Values estimated by a neural network for known or invented materials (not simulated directly):

When TaIr$_{3}$ on an InGaAs$_{2}$(001) substrate is calculated with ML-r2SCAN meta-GGA, the interface energy is 1.4 J/m².
When Ni4B3 on ZnSe(110) is calculated with ML-r2SCAN meta-GGA, the interface energy is 1.6 J/m².
We ran ML-r2SCAN meta-GGA on NbCrN on a SiGe(110) substrate and found that its interface energy is 0.6 J/m².
We ran ML-r2SCAN meta-GGA on FeGe on a 4H-SiC(0001) substrate and found that its interface energy is 2.2 J/m².
We ran ML-r2SCAN meta-GGA on ZrSi2 on ZnO(0001) and found that its interface energy is -3.0 J/m².
When ScB$_{12}$ on a c-BN(110) substrate is calculated with ML-r2SCAN meta-GGA, the interface energy is 3.4 J/m².
We ran ML-r2SCAN meta-GGA on Pt$_{7}$Cu on an InGaP$_{2}$(001) substrate and found that its interface energy is -0.6 J/m².
We ran ML-r2SCAN meta-GGA on Sc on AlGaSb2(110) and found that its interface energy is -1.6 J/m².
We ran ML-r2SCAN meta-GGA on CoSi on a BeTe(110) substrate and found that its interface energy is 2.1 J/m².
When YIr2 on AlGaSb2(110) is calculated with ML-r2SCAN meta-GGA, the interface energy is 0.4 J/m².
When ScGa on GaAs(110) is calculated with ML-r2SCAN meta-GGA, the interface energy is -0.3 J/m².
When ZrGa$_{2}$ on a c-BN(110) substrate is calculated with ML-r2SCAN meta-GGA, the interface energy is 3.2 J/m².
When TaRh$_{3}$ on an InAlP$_{2}$(110) substrate is calculated with ML-r2SCAN meta-GGA, the interface energy is 0.3 J/m².
We ran ML-r2SCAN meta-GGA on YSi on an InGaAs$_{2}$(110) substrate and found that its interface energy is -0.5 J/m².
We ran ML-r2SCAN meta-GGA on CrGe on a 4H-SiC(0001) substrate and found that its interface energy is 2.2 J/m².
When ScZn on Ge(001) is calculated with ML-r2SCAN meta-GGA, the interface energy is -0.6 J/m².
When RuB$_{2}$ on an AlGaN$_{2}$(000$\bar{1}$) substrate is calculated with ML-r2SCAN meta-GGA, the interface energy is 1.9 J/m².
We ran ML-r2SCAN meta-GGA on HfGa$_{3}$ on an InP(110) substrate and found that its interface energy is 0.8 J/m².
When YNi$_{3}$ on a Si(110) substrate is calculated with ML-r2SCAN meta-GGA, the interface energy is -0.5 J/m².
When RhO$_{2}$ on a ZnO(10$\bar{1}$0) substrate is calculated with ML-r2SCAN meta-GGA, the interface energy is 1.5 J/m².
When ScIr on an AlAs(001) substrate is calculated with ML-r2SCAN meta-GGA, the interface energy is 0.7 J/m².
When YAu on a diamond(110) substrate is calculated with ML-r2SCAN meta-GGA, the interface energy is 3.6 J/m².
When BePd on H-terminated diamond(111) is calculated with ML-r2SCAN meta-GGA, the interface energy is 0.4 J/m².
When NbCrN on a GaAs(110) substrate is calculated with ML-r2SCAN meta-GGA, the interface energy is 0.6 J/m².
When CuAl$_{2}$ on a H-terminated diamond(001) substrate is calculated with ML-r2SCAN meta-GGA, the interface energy is 1.5 J/m².
We ran ML-r2SCAN meta-GGA on YGa$_{2}$ on a Cd$_{2}$SeTe(110) substrate and found that its interface energy is 0.0 J/m².
When Ta$_{2}$B on a Ge(111) substrate is calculated with ML-r2SCAN meta-GGA, the interface energy is 1.3 J/m².
We ran ML-r2SCAN meta-GGA on NbH$_{2}$ on a BeTe(001) substrate and found that its interface energy is 0.9 J/m².
When CoGa on SiGe(001) is calculated with ML-r2SCAN meta-GGA, the interface energy is 0.6 J/m².
We ran ML-r2SCAN meta-GGA on Zr$_{3}$In on an InAlP$_{2}$(110) substrate and found that its interface energy is -0.5 J/m².
We ran ML-r2SCAN meta-GGA on VPt$_{3}$ on a CdSe(0001) substrate and found that its interface energy is 1.0 J/m².
We ran ML-r2SCAN meta-GGA on ScGe on an AlP(001) substrate and found that its interface energy is 0.0 J/m².